Surrogate-model predictions

| formula | functional | work of separation [J/m²] |
|---|---|---|
| Cu3Au-type HfIr$_{3}$(111)/Fe2P-type Pd$_{2}$Si(0001) junction | estimated r2SCAN+rVV10 | 3.96 |